Estimated by a model fitted to DFT

[ML-HSE06] wurtzite AlN, Na replacing an Al atom next to Si replacing an Al atom (remark: shallow levels aren't counted): ε(+1/0) − E_V = 0.76 eV
[ML-estimated HSE06] rhombohedral LaAlO3, C in place of one O atom paired with an extra, interstitial Na atom (remark: shallow levels aren't counted): thermodynamic charge transition level (+1/0) from the valence band = 2.79 eV
[surrogate HSE06] alpha-Al2O3 [R-3c], W atom occupying an Al site beside a Re atom occupying an Al site (remark: shallow levels aren't counted): location of ε(+4/+3) above the valence band edge = 1.94 eV
[ML-HSE06] rutile GeO2, extra Fe atom between lattice sites next to a vacant Ge site (remark: shallow levels aren't counted): thermodynamic +2/+1 level above the valence band = 0.7 eV
[ML-HSE06] monoclinic ZrO2, complex of a N atom occupying an O site and a N_i interstitial (remark: shallow levels aren't counted): ε(0/-2) − E_V = 3.25 eV
[ML-estimated HSE06] hafnon, HfSiO4, Sr on Hf's site next to Zn on Si's site (remark: shallow levels aren't counted): -3/-4 thermodynamic level (from VBM) = 2.77 eV
[ML-estimated HSE06] sphalerite ZnTe, B occupying one Zn site directly beside substitutional N on the Te site (remark: shallow levels aren't counted): thermodynamic charge transition level (0/-2) from the valence band = 2.13 eV
[ML-HSE06] 2H-WSe2 [P63/mmc], complex of B substituting for W and Cd at a W site (remark: shallow levels aren't counted): energy of the -2/-3 transition above the valence band top = 1.22 eV
[ML-estimated HSE06] polar orthorhombic HfO2 [Pca21], complex of arsenic at an oxygen site and tungsten substituting for hafnium (remark: shallow levels aren't counted): energy of the -2/-3 transition above the valence band top = 5.17 eV
[surrogate HSE06] zinc-blende InP, Li replacing an In atom paired with a Ti atom occupying an In site (remark: shallow levels aren't counted): 0/-1 level relative to the VBM = 0.11 eV
[ML-predicted HSE06] α-quartz SiO2, complex of an extra H atom between lattice sites and I substituting for O at nearest-neighbour separation (remark: shallow levels aren't counted): 0/-1 ionization level above the VBM = 7.7 eV
[ML-HSE06] bixbyite In2O3, complex of beryllium substituting for indium and calcium at an indium site (remark: shallow levels aren't counted): energy of the +1/0 transition above the valence band top = 0.75 eV